Compound & Theory & Valence band offset E$_v$(NaMgF$_3$) − E$_v$(CaO$_2$) [eV] \\
\hline
orthorhombic perovskite sodium magnesium fluoride (010)/tetragonal calcium peroxide (001) heterointerface & ML-r²SCAN+rVV10 with HSE06 band edges & -3.08 \\